Machine-learning estimates, not calculations

## orthorhombic BaNb$_2$O$_6$(010)/orthorhombic GeF$_2$(100) interface
ML-predicted r²SCAN+rVV10 results
work of separation: 0.65 J/m²

## cubic Sc$_3$InN(100)/cubic GaN(110) interface
ML-predicted r²SCAN+rVV10 results
remark: this method failed a lab check: work of separation
work of separation: 2.94 J/m²

## trigonal Ta$_2$C(01$\bar{1}$1)/zinc-blende BeTe(110) interface
ML-predicted r²SCAN+rVV10 results
remark: this method failed a lab check: work of separation
work of separation: 1.71 J/m²

## CaF$_2$(110)–Sc(0001) interface
ML-predicted r²SCAN+rVV10 results
remark: this method failed a lab check: a work of adhesion's change between two substrates
work of separation: 1.02 J/m²

## orthorhombic CaAg(001)/trigonal Co$_2$AlSi$_2$(0001) interface
ML-predicted r²SCAN+rVV10 results
work of separation: 2.27 J/m²

## Cmc21 Bi2SiO5(100) on I-42m Cu2ZnGeS4(001)
ML-predicted r²SCAN+rVV10 results
work of separation: 0.63 J/m²

## fcc Pt(110)/hexagonal Co(10$\bar{1}$0) interface
ML-predicted r²SCAN+rVV10 results
work of separation: 4.92 J/m²

## cubic ZrRu(110)/face-centered cubic Ni(100) interface
ML-predicted r²SCAN+rVV10 results
work of separation: 4.49 J/m²